Surrogate-model predictions

Within estimated HSE06, one B atom in place of a host Ga atom and a single Ga vacancy side by side in β-Ga2O3 in C2/m (remark: shallow levels aren't counted) is found to have an energy of the -2/-3 transition above the valence band top of 2.21 eV.